Estimates for ideal, clean interfaces

| compound | theory | remark | result |
|---|---|---|---|
| R3̄m MoB₂(101̄1)/P6/mmm SrAg₅(101̄0) interface | surrogate r²SCAN+rVV10 | - | ideal work of separation (W_sep) 2.53 J/m^2 |
| Pa3̄ CuS₂(100)/P6₃/mmc Hf₃Al₃C₅(0001) interface | surrogate r²SCAN+rVV10 | - | ideal work of separation (W_sep) 2.75 J/m^2 |
| P6/mmm YbSi2(11-20) on Fddd TiSi2(001) | surrogate r²SCAN+rVV10 | - | ideal work of separation (W_sep) 2.2 J/m^2 |
| Pm-3m PrHg(100) on Fm-3m ErAs(100) | surrogate r²SCAN+rVV10 | - | ideal work of separation (W_sep) 1.74 J/m^2 |
| Pm-3m Cu3Au(100) on Cmcm BaPd(111) | surrogate r²SCAN+rVV10 | - | ideal work of separation (W_sep) 2.06 J/m^2 |
| Pm-3n Nb3Te(110) on I4/m Nb5Te4(100) | surrogate r²SCAN+rVV10 | - | ideal work of separation (W_sep) 2.45 J/m^2 |
| Fm3̄m Pt(110)/Pmmn RuB₂(100) interface | surrogate r²SCAN+rVV10 | - | ideal work of separation (W_sep) 4.64 J/m^2 |
| P6₃/mmc Co(101̄0)/P3̄m1 Zr₅Te₆(101̄0) interface | surrogate r²SCAN+rVV10 | - | ideal work of separation (W_sep) 2.71 J/m^2 |
| Os(0001) on Li3PO4(010) (lithiophosphate structure) | surrogate r²SCAN+rVV10 | this method failed a lab check: a work of adhesion's change between two substrates | separation work 0.81 J/m^2 |
| P3̄m1 HfSe₂(0001)/R3̄ ZnPdF₆(0001) interface | surrogate r²SCAN+rVV10 | - | ideal work of separation (W_sep) 0.29 J/m^2 |
| Fm3̄m Co₂FeSi(100)/F4̄3m CuCl(110) interface | surrogate r²SCAN+rVV10 | this method failed a lab check: work of separation | ideal work of separation (W_sep) 1.46 J/m^2 |
| Pm3̄m LaZn(100)/C2/m MnPS₃(001) interface | surrogate r²SCAN+rVV10 | this method failed a lab check: work of separation | ideal work of separation (W_sep) 2.06 J/m^2 |